# Estimates from a network trained on simulations for materials that may not exist (not first-principles results)

Calculations on the (001) surface plane of Hf$_{6}$Ge$_{3}$Se$_{8}$ (P$\bar{1}$) with ML-r2SCAN+rVV10 yield a vacuum work function of 4.74 eV.

With ML-r²SCAN, we obtain for amorphous B49Nb44Zn7 oxide (remark: a learned potential made the glass) a static dielectric constant of 11.8.

Calculations on PdSn on Si(111) with ML-r²SCAN yield an interface energy of 0.55 J m-2.

Calculations on the (011) surface of RbK3Cu12Se8 (Pm) with ML-r²SCAN yield a γ$_{surf}$ of 0.31 J m-2.

With ML-HSE06+SOC, we obtain for MgTe/Hg0.3125Cd0.6875Se0.125Te0.875 on GaSb(110) (remark: this method failed a lab check) a barrier height for holes going from MgTe to Hg$_{0.3125}$Cd$_{0.6875}$Se$_{0.125}$Te$_{0.875}$ of -0.90 eV.

Calculations on SnO (tin(II) oxide) (P2$_{1}$2$_{1}$2$_{1}$) with ML-r²SCAN yield an average lattice thermal conductivity κ$_{L}$ at 300 K without isotope scattering (Boltzmann transport equation, r2SCAN) of 2.42 W m⁻¹ K⁻¹.

Calculations on Mn$_{\mathrm{Zn}}$ in GaZn$_{2}$AgO$_{4}$ (I$\bar{4}$2m) with ML-HSE (remark: further charges may be stable) yield a transition level ε(+/0) measured from the VBM of 0.57 eV.

Calculations on a-Zr$_{34}$Se$_{66}$ (at.%) with ML-r2SCAN+rVV10 (remark: a learned potential made the glass) yield a ΔE$_{form}$ of -1.31 eV per atom.

Calculations on a-Ag$_{7}$Te$_{41}$Se$_{52}$ (at.%) with ML-r²SCAN (remark: a learned potential made the glass) yield a static dielectric constant of 27.5.

With ML-r2SCAN with HSE06's shift, we obtain for amorphous Zr64Bi36 oxide (remark: a learned potential made the glass; this method failed a lab check) a predicted Tauc-plot optical bandgap of 3.80 eV.

With ML-r²SCAN, we obtain for Ni$_{4}$Sr$_{3}$Ge$_{4}$ (I$\bar{4}$3m) a predicted E$_{gap}$ of 0.00 eV.

With ML-r2SCAN, from the Fermi surface, we obtain for MnCoIn (I4mm) an average unscreened plasma frequency of 5.72 eV.

With ML-r2SCAN with HSE06 band edges, we obtain for Mg$_{\mathrm{Y}}$ in YB$_{3}$O$_{6}$ (yttrium metaborate) (Ibam) (in the growth that favours it most) (remark: further charges may be stable) a defect formation energy at mid-gap of 1.04 eV.

With ML-r2SCAN+rVV10, we obtain for RbKWO4 (P21/m) an effective mass of holes of 7.8 m_0.

Calculations on PdRuLa$_{2}$C (P4/mmm) with ML-r²SCAN yield a formation energy per atom of -0.48 eV per atom.

Calculations on c-BN(001) contacted by La with ML-r²SCAN yield an interface energy of 1.87 J m-2.

Calculations on a dilute Mn solute in Ti (P63/mmc) with ML-r²SCAN yield a solution enthalpy referenced to the pure solute element of 0.12 eV.

Calculations on Ba$_{4}$PN$_{4}$ (P$\bar{1}$) with ML-r²SCAN yield a r2SCAN electronic dielectric constant of 8.3.

With ML-r²SCAN, we obtain for amorphous Si37In26Sn23Zn14 oxide (remark: a learned potential made the glass) a static dielectric constant of 10.3.

Calculations on a (101̄)-oriented surface of monoclinic Ba1 Ca1 Ga2 La2 O8 (#4) with ML-r²SCAN yield a VBM depth below vacuum of 5.27 eV.

Calculations on Ca5Si3Y (P63/mcm) with ML-r²SCAN yield a formation energy per atom of -0.52 eV per atom.

With ML-r2SCAN+rVV10 with HSE06 band edges, we obtain for a CaTe(100) [Fm$\bar{3}$m]/AlP(110) [F$\bar{4}$3m] junction a barrier height for holes going from CaTe to AlP of 0.74 eV.

Calculations on the CaZrO$_{3}$/LaAl$_{0.5}$Ga$_{0.5}$O$_{3}$ heterojunction, (001) orientation, at the in-plane lattice constant of NdGaO$_{3}$ with an ML model of a dielectric-dependent hybrid+SOC (remark: this method failed a lab check) yield a barrier height for holes going from CaZrO$_{3}$ to LaAl$_{0.5}$Ga$_{0.5}$O$_{3}$ of -0.34 eV.

With ML-r²SCAN, we obtain for Ir$_{2}$MgSr$_{6}$S$_{12}$ (C2/m) an incompressibility of 58 GPa.